| Crystal | Symmetry | System | Method | Remark | Result |
|---|---|---|---|---|---|
| Co4LaGe4 | No. 87 | (110)-oriented surface | ML-DFT (r2SCAN) | - | adsorption energy of N by r2SCAN -0.29 eV |
| sodium sulphide | No. 225 | point defect Pm(Na) | ML-DD-RSH-CAM | further charges may be stable; 4f levels left out | transition level above valence band (+1/0) 4.63 eV |
| I222 Ag2BaSnS4(010) on P63/mmc MoS2(0001) | - | - | ML-r²SCAN+rVV10 with HSE06 band edges | - | valence offset (film less substrate) 0.30 eV |
| BiSb2S5 | C2 | S vacancy, in the growth that favours it most | ML-r²SCAN+rVV10 with HSE06 band edges | further charges may be stable | formation energy with Fermi level in mid gap 0.55 eV |
| AgBa3As3N4O15 | No. 2 | - | ML-DFT (r2SCAN) | - | hole mass 14.8 m_e |
| EuCs2F5 | No. 12 | point defect S(F) | ML-hybrid DFT (HSE06) | further charges may be stable | transition level above valence band (+1/0) 2.44 eV |
| AlIr2Ba2 | No. 15 | - | ML-DFT (r2SCAN) | - | formation energy -0.45 eV per atom |
| ML BiOI on a Sn(101) electrode | - | - | ML-r²SCAN+rVV10 | - | unrelaxed work of separation 0.27 J/m² |